Estimates from a network trained on simulations for materials that may not exist:

We ran ML-HSE06 with spin-orbit coupling on Ba$_2$(SO$_4$)$_2$·H$_2$O (P1, #1) and found that its predicted bandgap energy is 7.41 eV.

When Bi$_2$ZnBa$_7$O$_2$ (I4/mmm, #139) is calculated with ML-HSE, the predicted bandgap energy is 0.00 eV.

We ran ML-HSE on C$_{10}$H$_{16}$I$_2$N$_2$O$_2$ (P2$_1$/c, #14) and found that its predicted bandgap energy is 4.12 eV.

We ran ML-HSE on Nb$_3$KCs$_2$F$_{12}$ (Pnma, #62) and found that its predicted bandgap energy is 2.02 eV.

We ran ML-HSE on Hg$_2$Mg$_2$Y$_2$Se$_3$S$_4$ (P2/m, #10) and found that its predicted bandgap energy is 2.15 eV.

We ran an ML model of an optimally tuned hybrid with spin-orbit coupling on Bi$_3$Li$_5$B$_2$Se$_{10}$ (C2, #5) and found that its predicted bandgap energy is 1.78 eV.

When CuHfO$_3$ (Cm, #8) is calculated with ML-HSE, the predicted bandgap energy is 3.13 eV.

We ran ML-HSE on Ga$_{10}$Mg$_3$As$_{12}$ (P3m1, #156) and found that its predicted bandgap energy is 0.94 eV.

When FeBa$_2$S$_4$ (P2$_1$/m, #11) is calculated with ML-HSE, the predicted bandgap energy is 0.40 eV.

We ran ML-HSE on NpMoO$_6$H$_2$ (P6$_3$/mmc, #194) and found that its predicted bandgap energy is 2.33 eV.

When Mo$_3$Ni$_2$O$_{10}$ (P-1, #2) is calculated with ML-HSE, the predicted bandgap energy is 1.60 eV.

When K2AgZr3O12 (C2/m) is calculated with ML-HSE, the predicted bandgap energy is 1.89 eV.